Read every value below as a machine-learned estimate of what the stated method would give, not as a calculation or measurement. Some random noise has been added.

The value we adopt for the surrogate r2SCAN interfacial dopant segregation energy of the Y3Ge5/Si(111) interface with Mg substituting for Si (remark: an idealized interface) is -2.1 eV.
Result for interstitial Au located at the Ge(111)/Rh2Ge boundary (remark: an idealized interface), surrogate r2SCAN level, interfacial segregation energy: about -2.27 eV.
Using surrogate r2SCAN, we find that the dopant segregation energy (best interface site relative to the semiconductor interior, negative if the interface is preferred) for one Ga atom in place of a host Si atom placed at the V3Pd (relaxed from COD 1523039)-on-Si(111) interface (remark: an idealized interface) is -0.84 eV.
Within the surrogate r2SCAN approximation, the segregation energy (best interface site versus semiconductor bulk, negative values favour pile-up) for an interface between IrGe and Si(111) containing an interstitial Cu atom (remark: an idealized interface) takes the value -1.60 eV.
The interface segregation energy (referenced to the dopant inside the semiconductor, negative if the best interface site attracts it) that surrogate r2SCAN assigns to substitutional In on the Si site sitting between the Os (hcp) film and the Si(110) surface (remark: an idealized interface) is -1.2 eV.
The segregation energy (best interface site versus semiconductor bulk, negative values favour pile-up) for the Li_i defect at the junction of ZrPt3 and SiGe(110) (remark: an idealized interface), according to surrogate r2SCAN, is -1.1 eV.
Entry for an interface between Cr and SiGe(001) containing interstitial C (remark: an idealized interface): surrogate r2SCAN segregation energy per dopant atom = -2.99 eV.
Surrogate r2SCAN segregation energy (best interface site versus semiconductor bulk, negative values favour pile-up) for interstitial C at the PdGe (MnP type)/Si(111) interface (remark: an idealized interface): about -1.6 eV.
Surrogate r2SCAN | an interface between Os and Si(001) containing one Be atom in place of a host Si atom (remark: an idealized interface) | segregation energy (energy change on moving the dopant from inside the semiconductor to its most stable interface site) | about -2.2 eV
The value we adopt for the surrogate r2SCAN solute segregation energy (energy with the dopant at its preferred interface site less that with it in the semiconductor) of an interface between Nb3Ge and Ge(110) containing interstitial Sc (remark: an idealized interface) is about -2.9 eV.
Result for substitutional B at the interface of Ge(110) with an overlayer of Rh (remark: an idealized interface), surrogate r2SCAN level, dopant segregation energy (positive if the dopant prefers the semiconductor interior to every interface site): about -0.79 eV.
The surrogate r2SCAN data give the solute segregation energy (energy with the dopant at its preferred interface site less that with it in the semiconductor) for one B atom in place of a host Ge atom at the interface of Co on Ge(110) (remark: an idealized interface) as -0.92 eV.
Estimated best-site segregation energy for interstitial S at the buried interface of Ta2C (relaxed from COD 8101059)-covered Si(001) (remark: an idealized interface) (surrogate r2SCAN): -2.9 eV.
The surrogate r2SCAN prediction for the energy of segregation (dopant at the optimal interface site minus dopant in the semiconductor) of an interstitial Cu atom located at the Si(110)/Pd (fcc) boundary (remark: an idealized interface) is -1.3 eV.
Surrogate r2SCAN puts the interfacial dopant segregation energy for Cr on Ge(111) with an interstitial Mo atom at the interface (remark: an idealized interface) at -2.7 eV.
